Machine-learned estimates follow: all values approximate what the named method would give, and none is a calculation or measurement. Some random noise has been added.

Next is the Cr/Ge(111) interface with an interstitial Co atom (remark: an idealized interface), where estimated r2SCAN puts the dopant segregation energy (best interface site relative to the semiconductor interior, negative if the interface is preferred) at about -2.02 eV.
The estimated r2SCAN result for the best-site segregation energy (interface minus semiconductor interior) of an interface between amorphous Ga0.9Al0.1O1.5 and Si(001) containing interstitial vanadium (remark: an idealized interface; a learned potential made the glass) is about 0.09 eV.
Estimated r2SCAN best-site segregation energy (interface minus semiconductor interior) for a single N atom replacing Ge at the Ge(111) face beneath a layer of Na (remark: an idealized interface): -1.7 eV.
Note on the LaGe (relaxed from COD 7222537)/Si(111) interface with the Li_i defect (remark: an idealized interface): segregation energy (negative when the best interface site is more stable than a site inside the semiconductor) with estimated r2SCAN is -0.5 eV.
Modelling Ni at an interstitial site placed at the Ti-on-Si(001) interface (remark: an idealized interface) with estimated r2SCAN, one finds that the minimum segregation energy (interface minus semiconductor interior, at the most favourable site) is about -1.4 eV.
As for an interstitial Cl atom at the interface of Si(110) with an overlayer of ScAl3 (Cu3Au type) (remark: an idealized interface), the segregation energy (best interface site versus semiconductor bulk, negative values favour pile-up) with estimated r2SCAN comes out at -3.9 eV.
Estimated r2SCAN interface segregation energy for substitutional Al at the interface of Pd5In3 on Si(111) (remark: an idealized interface): -1.23 eV.
Applied to an interstitial O atom at the boundary between Si(111) and a film of W5Si3 (remark: an idealized interface), estimated r2SCAN gives the interface segregation energy (lowest-energy interface site minus semiconductor bulk site) as -0.7 eV.
The estimated r2SCAN minimum segregation energy (interface minus semiconductor interior, at the most favourable site) for substitutional Se at an interface site in the Ca/Si(001) stack (remark: an idealized interface) is -4.7 eV.
Going by estimated r2SCAN, the interface segregation energy (referenced to the dopant inside the semiconductor, negative if the best interface site attracts it) for an extra Co atom between lattice sites at the plane of contact between PdAs2 and Si(001) (remark: an idealized interface) should be -1.9 eV.
For the Ti interstitial at the interface between amorphous HfO2 and Ge(001) (remark: an idealized interface; a learned potential made the glass), the estimated r2SCAN segregation energy (negative when the best interface site is more stable than a site inside the semiconductor) is -4.18 eV.
